Machine-learning estimates, not calculations

Q: What does ML-estimated r²SCAN+rVV10 give for P63/mmc VP(10-10) on R-3m NaScO2(10-14) (remark: this method failed a lab check: work of separation)?
A: The ideal work of separation (W_sep) is 0.52 J m-2.

Task: estimate the ML-estimated r²SCAN+rVV10 result for Fm-3m Rh(110) on Immm Li2PdO2(001) (remark: this method failed a lab check: work of separation).
Answer: ideal work of separation (W_sep) 1.64 J m-2

Task: estimate the ML-estimated r²SCAN+rVV10 result for Fd-3m NdPt2 (110) deposited on I4/mmm TiAl3 (001).
Answer: ideal work of separation (W_sep) 3.71 J m-2

Task: estimate the ML-estimated r²SCAN+rVV10 result for C2/m SrBi2O4 (100) deposited on I41/amd Mg2NF (001).
Answer: ideal work of separation (W_sep) 0.51 J m-2